A machine-learned model estimated all of the following values to approximate the stated functional; they are not calculations or measurements. Some random noise has been added.

If you need the neutral-pair binding energy for the La_Si substitutional defect next to Li on the Si sublattice in SiGe, ML-predicted HSE06 gives 1.71 eV.
Evaluating the relaxed work of separation for TiAl(101) on rhombohedral trifluoride-type AlF3(01-12) with 1/3 ML of Mg trapped beneath the film (remark: this method failed a lab check: a work of adhesion's change between two substrates) with ML-predicted r2SCAN+rVV10 gives 0.7 J/m².
Question: For vanadium on a host lattice site immediately neighbouring an interstitial Zn atom in Si (Fd-3m), what is the pair dissociation energy (energy needed to split the neutral pair into isolated neutral defects) in ML-predicted HSE06? Answer: about 1.5 eV.
According to ML-predicted HSE06, the incremental binding energy (separate cluster and interstitial minus the combined complex, all neutral) for a monovacancy with four In substituted in its first shell in germanium with an interstitial vanadium atom attached equals 1.74 eV.
In the ML-predicted HSE06 description of a vacant Cd site paired with Pd occupying one Cd site at nearest-neighbour distance in CdTe, the binding energy (energy released when two neutral defects form a neutral pair) is 0.6 eV.
For a system consisting of Li occupying one La site immediately neighbouring Si substituting for O in hexagonal La2O3, the ML-predicted HSE06 pair binding energy (neutral charge states, negative if unbound) is about 3.7 eV.
The ML-predicted HSE06 result for the binding energy (drop in energy from two distant neutral defects to one neutral pair) of the first-neighbour pair formed by Mg substituting for Ge and W on the Si sublattice in SiGe is 1.8 eV.
Question: For an extra Pd atom between lattice sites attached to a vacancy decorated with three As on adjacent substitutional sites in silicon, what is the trapping energy (energy released when the neutral cluster binds one more neutral interstitial) in ML-predicted HSE06? Answer: 2.7 eV.
The ML-predicted HSE06 neutral-state binding energy for zinc-blende ZnS containing an empty S lattice site and vanadium at an interstitial site as nearest neighbours is 3.10 eV.
According to ML-predicted HSE06, the binding energy (cost of moving the two defects far apart, all species neutral) for a single Au interstitial as a nearest neighbour of substitutional H on the O site in monoclinic ZrO2 equals about 1.6 eV.
Turning to the interface between Au(001) and rock salt-type NaF(001) containing 1.4e15 O atoms per square centimetre (remark: this method failed a lab check: a work of adhesion's change between two substrates), the ML-predicted r2SCAN+rVV10 relaxed adhesion energy (work per area to split the interface, minimized over which surface keeps the impurity) amounts to 0.5 J/m2.
For β-gallia-type Ga2O3(100) covered first with O at 11.4 atoms per nm² and then with Cu(111) (remark: this method failed a lab check: a work of adhesion's change between two substrates), the ML-predicted r2SCAN+rVV10 relaxed adhesion energy (work per area to split the interface, minimized over which surface keeps the impurity) is 0.83 J/m2.
For Ta substituting for Ge paired with Ba on a host lattice site at nearest-neighbour distance in germanium, we find the ML-predicted HSE06 pair binding energy (neutral charge states, negative if unbound) to be 2.2 eV.
Density functional theory with ML-predicted HSE06 puts the pair binding strength (energy by which the neutral pair lies below its separate neutral constituents) for Sb substituting for Mo next to a single O adatom in monolayer MoTe2 at 0.9 eV.
Next is the vacancy-dopant cluster Si3V in Ge with the Ni interstitial attached, where ML-predicted HSE06 puts the trap binding energy (last interstitial only, all species neutral, positive if trapped) at 3.8 eV.
ML-predicted r2SCAN work of separation (relaxed separated slabs minus the joined interface, per unit area, with the impurity on its preferred side) for HfGeO4(001) (scheelite structure) covered first with 9.4e14 F atoms per square centimetre and then with Ag(001) (remark: not checked against measurements): 0.8 J/m2.
Note on ZrSiO4 (I41/amd) containing the Ru interstitial and the Au interstitial as nearest neighbours: binding energy (neutral pair relative to its separate neutral parts, positive if bound) with ML-predicted HSE06 is 2.1 eV.
The association energy (energy released on pairing, with all species neutral) for the nearest-neighbour configuration of one Na atom in place of a host Ge atom and the B_Ge substitutional defect in Ge (Fd-3m), according to ML-predicted HSE06, is 1.40 eV.
